TlAg2IrCl6 (R-3, rhombohedral)
functional: ML-r2SCAN+rVV10
mean electron mass: 1.07 m_e

Sr2AgCl6 (P21/c, monoclinic)
functional: ML-hybrid DFT (HSE06)
predicted band gap: 1.52 eV